amorphous B-Al-Na-Ti-O (cation ratio B:Al:Na:Ti = 50:39:6:5); ML-r²SCAN with HSE06's shift (remark: a learned potential made the glass; this method failed a lab check); estimated band gap energy by the Tauc method: 4.59 eV
amorphous Se-Te-Ge-Sb (30 at.% Te, 19 at.% Ge and 17 at.% Sb, balance Se); ML-r²SCAN with HSE06's shift (remark: a learned potential made the glass; this method failed a lab check); estimated band gap energy by the Tauc method: 0.99 eV
amorphous Ge-Nb-Si-Ta-O (cation ratio Ge:Nb:Si:Ta = 36:33:22:9); ML-r²SCAN with HSE06's shift (remark: a learned potential made the glass; this method failed a lab check); estimated band gap energy by the Tauc method: 4.70 eV
amorphous W-Ba-Zn-O (cation ratio W:Ba:Zn = 65:19:16); ML-r²SCAN with HSE06's shift (remark: a learned potential made the glass; this method failed a lab check); estimated band gap energy by the Tauc method: 4.34 eV
amorphous W-Si-Y-O (cation ratio W:Si:Y = 47:42:11); ML-r²SCAN with HSE06's shift (remark: a learned potential made the glass; this method failed a lab check); estimated band gap energy by the Tauc method: 4.37 eV
amorphous Si26.2Al8.5B3.8O43.1N18.5; ML-r²SCAN with HSE06's shift (remark: a learned potential made the glass; this method failed a lab check); estimated band gap energy by the Tauc method: 5.58 eV
amorphous Si38Mg24La22Hf16 oxide; ML-r²SCAN with HSE06's shift (remark: a learned potential made the glass; this method failed a lab check); estimated band gap energy by the Tauc method: 6.19 eV
amorphous P22Se54Ag24; ML-r²SCAN with HSE06's shift (remark: a learned potential made the glass; this method failed a lab check); estimated band gap energy by the Tauc method: 1.21 eV
amorphous Si27.6La9.6Ca2.8O34.8N25.2; ML-r²SCAN with HSE06's shift (remark: a learned potential made the glass; this method failed a lab check); estimated band gap energy by the Tauc method: 4.68 eV
amorphous Si48K28Hf24 oxide; ML-r²SCAN with HSE06's shift (remark: a learned potential made the glass; this method failed a lab check); estimated band gap energy by the Tauc method: 6.08 eV
amorphous Se-Sn (18 at.% Sn, balance Se); ML-r²SCAN with HSE06's shift (remark: a learned potential made the glass; this method failed a lab check); estimated band gap energy by the Tauc method: 1.29 eV
amorphous As-Se-Sn-Ta (26 at.% Se, 23 at.% Sn and 17 at.% Ta, balance As); ML-r²SCAN with HSE06's shift (remark: a learned potential made the glass; this method failed a lab check); estimated band gap energy by the Tauc method: 0.98 eV
amorphous Si29.1Al13.7O13.7N43.4; ML-r²SCAN with HSE06's shift (remark: a learned potential made the glass; this method failed a lab check); estimated band gap energy by the Tauc method: 4.76 eV
amorphous Al31.7Si8.4Bi2.1O38.1N19.6; ML-r²SCAN with HSE06's shift (remark: a learned potential made the glass; this method failed a lab check); estimated band gap energy by the Tauc method: 4.31 eV
a-W-Al-O-N (cation ratio W:Al = 61:39, N/(N+O) = 0.3); ML-r²SCAN with HSE06's shift (remark: a learned potential made the glass; this method failed a lab check); estimated band gap energy by the Tauc method: 3.42 eV
amorphous As22Ge17S61; ML-r²SCAN with HSE06's shift (remark: a learned potential made the glass; this method failed a lab check); estimated band gap energy by the Tauc method: 2.26 eV
amorphous Al79Sr21 oxide; ML-r²SCAN with HSE06's shift (remark: a learned potential made the glass; this method failed a lab check); estimated band gap energy by the Tauc method: 5.40 eV
amorphous La71Pt15Al14 oxide; ML-r²SCAN with HSE06's shift (remark: a learned potential made the glass; this method failed a lab check); estimated band gap energy by the Tauc method: 4.23 eV
amorphous In-As-Si (32 at.% As and 17 at.% Si, balance In); ML-r²SCAN with HSE06's shift (remark: a learned potential made the glass; this method failed a lab check); estimated band gap energy by the Tauc method: 0.69 eV
amorphous Hf47Si42Al11 oxide; ML-r²SCAN with HSE06's shift (remark: a learned potential made the glass; this method failed a lab check); estimated band gap energy by the Tauc method: 5.94 eV
amorphous Y69Ta27Al4 oxide; ML-r²SCAN with HSE06's shift (remark: a learned potential made the glass; this method failed a lab check); estimated band gap energy by the Tauc method: 5.12 eV
amorphous Sb-Se-S (18 at.% Se and 15 at.% S, balance Sb); ML-r²SCAN with HSE06's shift (remark: a learned potential made the glass; this method failed a lab check); estimated band gap energy by the Tauc method: 0.42 eV
amorphous P-La-O (cation ratio P:La = 90:10); ML-r²SCAN with HSE06's shift (remark: a learned potential made the glass; this method failed a lab check); estimated band gap energy by the Tauc method: 6.98 eV
amorphous Sn-La-Ba-O (cation ratio Sn:La:Ba = 68:22:10); ML-r²SCAN with HSE06's shift (remark: a learned potential made the glass; this method failed a lab check); estimated band gap energy by the Tauc method: 3.09 eV
amorphous W-Zr-Sc-Al-O (cation ratio W:Zr:Sc:Al = 46:31:12:11); ML-r²SCAN with HSE06's shift (remark: a learned potential made the glass; this method failed a lab check); estimated band gap energy by the Tauc method: 4.27 eV
amorphous Ta-La-Zr-Nb-O (cation ratio Ta:La:Zr:Nb = 58:22:11:9); ML-r²SCAN with HSE06's shift (remark: a learned potential made the glass; this method failed a lab check); estimated band gap energy by the Tauc method: 4.69 eV
amorphous Si42Ge28Mg16Sr14 oxide; ML-r²SCAN with HSE06's shift (remark: a learned potential made the glass; this method failed a lab check); estimated band gap energy by the Tauc method: 5.21 eV
amorphous (Zr0.96Si0.04)O2; ML-r²SCAN with HSE06's shift (remark: a learned potential made the glass; this method failed a lab check); estimated band gap energy by the Tauc method: 5.08 eV
amorphous Sb-Ge-Te (38 at.% Ge and 11 at.% Te, balance Sb); ML-r²SCAN with HSE06's shift (remark: a learned potential made the glass; this method failed a lab check); estimated band gap energy by the Tauc method: 0.27 eV
amorphous Ni66Ca17Zn17 oxide; ML-r²SCAN with HSE06's shift (remark: a learned potential made the glass; this method failed a lab check); estimated band gap energy by the Tauc method: 3.58 eV
amorphous Hf22.7Ti15.8O30.8N30.8; ML-r²SCAN with HSE06's shift (remark: a learned potential made the glass; this method failed a lab check); estimated band gap energy by the Tauc method: 3.01 eV
amorphous Si68B23P9 oxide; ML-r²SCAN with HSE06's shift (remark: a learned potential made the glass; this method failed a lab check); estimated band gap energy by the Tauc method: 8.10 eV